Machine-learning estimates for real and hypothetical materials (not first-principles results)

When the (0 1 0) C₆H₆ZnN₁₀O₂S surface (space group P1̄) (from the bulk band edges) is calculated with ML-r2SCAN+rVV10, the ionization potential is 6.19 eV.
We ran ML-r²SCAN on a (0 0 1) slab of gadolinium tantalum oxide (GdTaO₄) (space group C222) (from the bulk band edges) and found that its ionization potential is 7.21 eV.
We ran ML-r2SCAN+U on the (100) surface of MnCrSiO6 (space group P42nm) (from the bulk band edges) and found that its ionization potential is 7.72 eV.
When the (0 0 1) Ba₂SiS₄ surface (space group P2₁/m) (from the bulk band edges) is calculated with ML-HSE06, the ionization potential is 4.81 eV.
We ran ML-HSE06 on a (1 1 0) slab of potassium lithium fluoride (KLiF₂) (space group C2/c) (from the bulk band edges) and found that its ionization potential is 8.32 eV.
When the (1 1 0) SiO₂ surface (space group Pbcn) (from the bulk band edges) is calculated with ML-HSE06, the ionization potential is 9.36 eV.
We ran ML-r²SCAN on the (0 0 1) YSbS₃ surface (space group P2₁/m) (from the bulk band edges) and found that its ionization potential is 5.83 eV.
We ran ML-r²SCAN on a (101̄2) slab of beryllium rhenium oxide (BeRe₂O₈) (space group P3̄m1) (from the bulk band edges) and found that its ionization potential is 9.09 eV.